Learned estimates of DFT results for materials that may not exist (not first-principles results)

When a NbIr/GaN(10-10) Schottky contact is calculated with ML-r²SCAN with HSE06 band edges (remark: this method failed a lab check), the electron barrier is 0.85 eV.
When rhombohedral Li2O6TcW (R3, no. 146) is calculated with ML-r²SCAN+U, the shear modulus is 96 GPa.
When crystalline Mo3HfN4/a-Al2O3, interfacial oxygen 2 nm⁻² is calculated with ML-r2SCAN (remark: a learned potential made the glass), the unrelaxed work of separation is 2.94 J/m².
We ran ML-r²SCAN+rVV10 with HSE06 band edges on monolayer phosphorene in contact with Fe(110) (remark: this method failed a lab check) and found that its electron barrier is 0.60 eV.
We ran ML-r2SCAN on CsB3O5 (P212121) and found that its electronic permittivity by r2SCAN is 2.42.
We ran ML-r2SCAN on a neutral vacancy on the magnesium sublattice in tetragonal Mg4Sn (I41/a, no. 88) (Mg-rich) and found that its formation energy is 0.32 eV.
We ran ML-r²SCAN+rVV10 with HSE06 band edges on a vacancy on the sulfur sublattice in monoclinic ordered SnSe0.5S1.5 (C2/m, no. 12) (at the allowed chemical potentials that minimize its formation energy) (remark: further charges may be stable) and found that its formation energy with Fermi level in mid gap is 1.01 eV.
When Zn2MgAu4In (P4/mmm) is calculated with ML-r2SCAN, the bulk modulus is 110 GPa.
We ran ML-r²SCAN with HSE06 band edges on F on O's site in K2TiO3 (Cmcm) (in the growth that favours it most) (remark: further charges may be stable) and found that its formation energy with Fermi level in mid gap is -0.54 eV.
We ran ML-r2SCAN on a trigonal OV2(01-12) slab (P-3m1, no. 164) and found that its work function is 3.48 eV.
When Nb5Se4(110)/SiB3(100), fit 2 is calculated with ML-r²SCAN+rVV10 (remark: this method failed a lab check), the work of separation is 1.82 J/m².
When orthorhombic BrDyI3Tl (C2221, no. 20) is calculated with ML-r²SCAN+rVV10, the hole mass is 1.15 m_e.